Surrogate-model predictions

monoclinic hafnium dioxide (P2₁/c, monoclinic), Fe at an interstitial site neighboring a Hf self-interstitial; ML-predicted hybrid DFT (HSE06); association energy (isolated defects minus complex) for (Feᵢ-Hfᵢ)⁻² from Feᵢ⁻¹ + Hfᵢ⁻¹ 1.05 eV
4H-carborundum (P6₃mc, hexagonal), Si-site Mg neighboring C-site Pt; estimated hybrid DFT (HSE06); association energy (isolated defects minus complex) for (Mg_Si-Pt_C)⁺³ from Mg_Si⁺¹ + Pt_C⁺² 3.14 eV
monoclinic zirconium oxide (P2₁/c, monoclinic), O-site C neighboring Li at an interstitial site; surrogate hybrid DFT (HSE06) (remark: shallow levels aren't counted); transition level ε(+5/+1) measured from the VBM 2.72 eV
α-gallium mononitride, N-site C neighboring Ga-site Re; surrogate hybrid DFT (HSE06); association energy (isolated defects minus complex) for (C_N-Re_Ga)⁺¹ from C_N⁻¹ + Re_Ga⁺² 1.74 eV